Machine-learning estimates, not calculations

According to ML-estimated HSE06, the Mg_C-P_C complex in 4H-SiC has a reaction energy gain for Mg_C(+1) + P_C(+1) → Mg_C–P_C(+2) of -0.05 eV.
At the ML-predicted HSE06 level, Zr substituting for Al beside a Mn_Al substitution in w-AlN shows a charge-conserving binding energy for Mn_Al(0) + Zr_Al(+1) → Mn_Al–Zr_Al(+1) of 0.22 eV.
According to ML-estimated HSE06, magnesium replacing a lanthanum atom beside an Al_La substitution in hexagonal La2O3 has a binding energy associated with Al_La(0) + Mg_La(-1) → Al_La–Mg_La(-1) of 0.18 eV.
At the ML-HSE06 level, Ag occupying one Sn site and the F_i defect on neighbouring sites in alpha-SnO shows a binding energy, neutral complex from neutral partners of 0.61 eV.
According to ML-HSE06, the Be_Hf-In_Hf complex in polar orthorhombic HfO2 has a binding energy (attraction positive) for Be_Hf(+1) + In_Hf(-1) → Be_Hf–In_Hf(0) of 0.98 eV.
At the ML-predicted HSE06 level, a Ga atom at an interstitial site beside a Ga atom at an interstitial site in beta-Ga2O3 shows a binding energy of the 0 complex of 0.69 eV.
According to estimated HSE06, the Br_Si-F_i complex in SiGe, ordered as zinc blende (the real alloy is random) has a binding energy (positive if they attract) (between neutral defects) of 1.68 eV.
At the ML-estimated HSE06 level, the K_Ga-Li_Ga complex in hexagonal GaN shows a E_B (neutral) of 2.37 eV.
At the estimated HSE06 level, interstitial Cu next to interstitial H in silicon shows a charge-neutral pair binding energy of 1.68 eV.
According to ML-HSE06, substitutional B on the Zr site and Ti on the Zr sublattice on neighbouring sites in monoclinic ZrO2 has a charge-conserving binding energy for B_Zr(-1) + Ti_Zr(0) → B_Zr–Ti_Zr(-1) of 0.32 eV.
According to estimated HSE06, the C_i-H_i complex in wurtzite ZnO (space group P63mc) has a binding energy (positive if they attract) (C_i(0) + H_i(+1) → C_i–H_i(+1)) of 0.91 eV.
At the surrogate HSE06 level, Mn at an interstitial site and O substituting for Ge on neighbouring sites in germanium shows a binding energy (positive if they attract) (O_Ge(0) + Mn_i(0) → O_Ge–Mn_i(0)) of 2.03 eV.
According to ML-predicted HSE06, a single Ti atom replacing Al immediately neighbouring an interstitial F atom in α-Al2O3 has a charge-neutral pair binding energy of 3.3 eV.
According to estimated HSE06, interstitial Co next to interstitial H in wurtzite BeO has a binding energy of the 0 complex of 1.51 eV.
According to ML-HSE06, a complex of a Mo_Ti substitution and Si in place of one Ti atom in anatase (TiO2) has a fixed-charge binding energy for Mo_Ti(0) + Si_Ti(0) → Mo_Ti–Si_Ti(0) of 0.02 eV.
At the ML-HSE06 level, a nearest-neighbor pair of a sodium atom at an interstitial site and iron in place of one tungsten atom in tungstenite (WS2) (space group P63/mmc) shows a binding energy (positive if they attract) (Fermi level at the conduction band's bottom) of 1.03 eV.
At the ML-HSE06 level, Al on In's site next to La on Zn's site in InGaZnO4 (space group P2/m) (an ordered alloy) shows an energy released by the reaction Al_In(0) + La_Zn(+1) → Al_In–La_Zn(+1) of 0.23 eV.
At the ML-predicted HSE06 level, Y on the Si sublattice adjacent to the N vacancy in β-Si3N4 shows a pair binding energy for a Fermi level at the valence band's top of 3.19 eV.
At the ML-HSE06 level, F at a site normally held by O adjacent to Na occupying one Y site in bixbyite Y2O3 shows a binding energy of the neutral pair of 4.88 eV.
At the ML-estimated HSE06 level, substitutional silver on the carbon sublattice next to a carbon vacancy in C (space group Fd-3m) shows a binding energy in the neutral charge state of 9.26 eV.
At the ML-HSE06 level, the Y_Ga-Y_Ga pair in zinc-blende GaAs shows a binding energy (positive if they attract) (Fermi level at mid-gap) of -0.1 eV.
According to surrogate HSE06, La on In's site next to Te on O's site in bixbyite In2O3 has a binding energy of the pair in charge state +2 of 0.4 eV.
At the estimated HSE06 level, a nearest-neighbor pair of interstitial F and a Zr_Al substitution in rhombohedral LaAlO3 shows a binding energy (positive if they attract) (between neutral defects) of 5 eV.
According to estimated HSE06, Al replacing a B atom paired with Hf on the B site in cubic BN has a binding energy (positive if they attract) (Al_B(0) + Hf_B(+1) → Al_B–Hf_B(+1)) of -0.08 eV.